Machine-learning estimates for real and hypothetical materials

compound  space group  functional  electronic contribution to the dielectric constant
tetragonal magnesium cadmium tin selenide (MgCdSnSe4)  I-4, no. 82  ML-DFT-HSE06  5.83